Machine-learning estimates for possibly hypothetical materials (not first-principles results)

We ran ML-r2SCAN meta-GGA on glassy Al₀.₄₇Nb₀.₂₈Hf₀.₂₅O₁.₉ (remark: a learned potential made the glass) and found that its DC dielectric constant is 15.0.
We ran ML-r2SCAN meta-GGA on amorphous Se52Mg19Zn16In13 oxide (remark: a learned potential made the glass) and found that its DC dielectric constant is 9.7.
We ran ML-r2SCAN meta-GGA on glassy Ga₀.₄₈Si₀.₂₇Ge₀.₂₅O₁.₇₆ (remark: a learned potential made the glass) and found that its DC dielectric constant is 7.5.
We ran ML-r2SCAN meta-GGA on amorphous Si78Mg22 oxynitride with 38% N (remark: a learned potential made the glass) and found that its DC dielectric constant is 7.14.